Neural-network predictions for real and hypothetical materials (not first-principles results):

an ML model of a dielectric-dependent hybrid with spin–orbit coupling gives the β-Al₀.₂₅In₀.₅Ga₁.₂₅O₃–β-Ga₂O₃ heterointerface, pseudomorphic on β-Ga₂O₃(001) (remark: this method failed a lab check) a hole barrier from the first layer into the second of 0.18 eV. ML-DFT-HSE06 predicts that Sn3WO6 (space group R3) has an electronic permittivity of 5.64.